Q: What does ML-r2SCAN meta-GGA give for a (010)-oriented surface of monoclinic CrAs4 (space group C2/c, monoclinic)?
A: The work function φ is 4.8 eV.

Q: What does ML-DFT (PBEsol) give for the (0001) surface of ZnZr4C3 (space group P63/mmc)?
A: The work function φ is 4.3 eV.

Task: estimate the ML-r2SCAN+rVV10 result for a (001)-oriented surface of tetragonal In2Te (space group I-42m, tetragonal).
Answer: work function φ 4.0 eV

Q: What does ML-r2SCAN meta-GGA give for a (112)-oriented surface of orthorhombic Al4Ge (space group Imma, orthorhombic)?
A: The work function φ is 4.1 eV.

Task: estimate the ML-r2SCAN meta-GGA result for the (110) surface of YNi4CuSn2 (space group I41/acd).
Answer: work function φ 4.0 eV

Task: estimate the ML-r2SCAN meta-GGA result for a (102)-oriented surface of tetragonal Pt4Ge (space group P4/nmm, tetragonal).
Answer: work function φ 5.3 eV

Q: What does ML-r2SCAN meta-GGA give for a (110)-oriented surface of tetragonal SrLiGa3 (space group I4mm, tetragonal)?
A: The work function φ is 3.5 eV.

Task: estimate the ML-r2SCAN meta-GGA result for the (211) surface of Sr5TiSi4 (space group P4/m).
Answer: work function φ 2.8 eV